# Machine-learning estimates for known or invented materials (not first-principles results)

crystal  symmetry  method  plasma frequency ωp [eV]
SrIrIn4  #51  ML-DFT-r2SCAN  3.5
NdPtAl  Pnma  ML-DFT-r2SCAN  3.1